# Machine-learning estimates (not calculations)

MnCdBr2Cl2 (No. 166) by ML-HSE06 hybrid DFT => estimated band gap 4.10 eV
amorphous As16Si3S65Te16 by an ML model of a learned potential => ρ 3.15 g/cc
amorphous Ba88P12 oxide by ML-r²SCAN with HSE06's shift (remark: a learned potential made the glass; this method failed a lab check) => estimated optical band gap (Tauc) 3.78 eV
junction between InP and MgS0.8125Se0.1875, strained to GaAs (110) by ML-HSE06+SOC (remark: this method failed a lab check) => CBO (second layer relative to the first layer) 0.72 eV
amorphous Si83Ta17 oxynitride with 9% N by ML-r2SCAN meta-GGA (remark: a learned potential made the glass) => estimated band gap (tail states included) 3.03 eV
Y2SiO5(001) with a Cu3Au(111) overlayer by ML-r²SCAN+rVV10 (remark: this method failed a lab check) => ideal work of separation 0.91 J/m2
Ni2WSn(100) slab (No. 12) by ML-r2SCAN meta-GGA => surface energy γ 1.32 J/m2
a-Mg0.16Ga0.06Te0.06S0.72 by ML-HSE06 hybrid DFT (remark: a learned potential made the glass) => estimated bandgap energy with band tails omitted 2.30 eV